ML MoSi₂N₄ on a TiTe₂ electrode by ML-r2SCAN+rVV10 => unrelaxed work of separation 0.28 J/m²
BaₓPb₁₋ₓHfO₃ (x = 0.5)/PbSnO₃ on a (001) Ba₀.₅Pb₀.₅SnO₃ substrate by an ML model of a dielectric-dependent hybrid+SOC (remark: this method failed a lab check) => electron barrier from the first layer into the second -1.36 eV
Li₆Si₂Ge₇Te₉H₈ (space group P2₁2₁2₁, no. 19) by ML-r2SCAN+rVV10 => hole mass 0.78 m_e
amorphous Ge₆₈Se₂₄Si₈ by ML-r2SCAN+rVV10 (remark: a learned potential made the glass) => density 4.82 g/cm³
Pt(111) on top of InTaO₄(1̄11) (wolframite structure) by ML-r2SCAN+rVV10 with HSE06 band edges => electron barrier 2.63 eV
amorphous W₀.₄Zr₀.₃₄Nb₀.₂₆O₂.₅₃ by ML-r2SCAN+rVV10 (remark: a learned potential made the glass) => density 5.13 g/cm³
InₓGa₁₋ₓP (x = 0.6875)/GaAs₁₋ₓPₓ (x = 0.5) on a (001) Al₀.₁₈₇₅Ga₀.₈₁₂₅P substrate by ML-HSE06+SOC (remark: this method failed a lab check) => electron barrier from the first layer into the second 0.31 eV
Na₂Li₄Nb₃Co₉O₂₄ (space group Pna2₁, no. 33) by ML-HSE => predicted band gap 3.21 eV